Machine-learning estimates, not calculations

* F-43m ScPdSb(110) on I-42d MgGeP2(110): estimated r²SCAN+rVV10 work of separation 1.6 J/m²